Rough figures, taken from calculations and perturbed at random.

Property: metastable (2−/−) defect level below the bottom of the conduction band; system: the Y<sub>Zr</sub>–H<sub>i</sub> pair in monoclinic HfZrO<sub>4</sub> (hafnium zirconium oxide) (#7, compositionally ordered alloy); approximate HSE value: about 2.2 eV.
The conduction band offset ΔE<sub>c</sub> (positive if lower in HfS<sub>2</sub>) that approximate r²SCAN+rVV10 with HSE06 band edges assigns to a WSeS/HfS<sub>2</sub> heterobilayer is about 0.28 eV.
The approximate HSE pair binding energy (positive if bound) for neutral pair from neutral constituents for the Mg<sub>C</sub>–N<sub>C</sub> pair in diamond (C) is about 5.41 eV.
Note that the approximate PBE0 (8−/6−) defect level above the top of the valence band for the N<sub>O</sub>–Ta<sub>Hf</sub> pair in o-HfO<sub>2</sub> (#29) (remark: some electrons of N_O–Ta_Hf(-6) may be the host's own; N_O–Ta_Hf(-6) may not be converged; some electrons of N_O–Ta_Hf(-8) may be the host's own; N_O–Ta_Hf(-8) may not be converged) is 6.1 eV.
